# Output of a DFT surrogate (not calculations)

With ML-r2SCAN+rVV10, we obtain for Nb9Zr6S10 (P2_1) an elastic tensor component C33 of 254 GPa.
With ML-DFT-r2SCAN, we obtain for Ga8Y3 (Immm) an elastic tensor component C33 of 153 GPa.
Calculations on Cu2MgGeSe4 (I-4) with ML-DFT-r2SCAN yield an elastic tensor component C33 of 83 GPa.
Calculations on Ba4AgV3O12 (Immm) with ML-r2SCAN+U yield an elastic tensor component C33 of 123 GPa.
Calculations on RuBeSrO4 (I4mm) with ML-DFT-r2SCAN yield an elastic tensor component C33 of 246 GPa.
Calculations on YBiS (I4/mmm) with ML-r2SCAN+rVV10 yield an elastic tensor component C33 of 148 GPa.
Calculations on Al11RuCa (C2/m) with ML-DFT-r2SCAN yield an elastic tensor component C33 of 152 GPa.
Calculations on InScLa (P4/nmm) with ML-DFT-r2SCAN yield an elastic tensor component C33 of 78 GPa.
With ML-DFT-r2SCAN, we obtain for magnesium difluoride (P2_1/c) an elastic tensor component C33 of 169 GPa.
Calculations on CaSr2As2 (P-3m1) with ML-r2SCAN+rVV10 yield an elastic tensor component C33 of 57 GPa.
With ML-DFT-r2SCAN, we obtain for InZn2Ir2RhY3 (Amm2) an elastic tensor component C33 of 157 GPa.
Calculations on Hf2H7GdO8S (P-1) with ML-r2SCAN+rVV10 yield an elastic tensor component C33 of 100 GPa.
Calculations on Zn7Cu2La3 (P3m1) with ML-DFT-r2SCAN yield an elastic tensor component C33 of 107 GPa.
Calculations on CaMnHf2O6 (R3) with ML-r2SCAN+U yield an elastic tensor component C33 of 196 GPa.
With ML-r2SCAN+U, we obtain for BaMn(CO3)2 (R-3) an elastic tensor component C33 of 76 GPa.
With ML-DFT-r2SCAN, we obtain for VMg2La (I4/mmm) an elastic tensor component C33 of 63 GPa.